Estimates, from a fitted model

# ML-estimated out-of-plane lattice constant [Å]; ML-estimated Debye temperature [K]; ML-estimated volume per atom [Å³/atom]
I4/mcm Si4.4Ge0.6Tl3 = 11.80 199 22.4
KNdC4N4 (No. 88) = 12.89 204 19.38
P42/mnm Ru0.84Co0.16O2 = 4.969 537 10.37
I4/mcm Cs2.7Rb0.3MgBr5 = 13.78 127 38.9
TaFeCo2O6 (No. 160) = 15.71 452 10.62
P63mc Cd0.99Ni0.01S = 7.06 215 25.0
CuAl0.21Ga0.79Te2 (No. 122) = 12.70 227 27.0
P63mc Na3Ba3AlAs4 = 7.38 228 29.4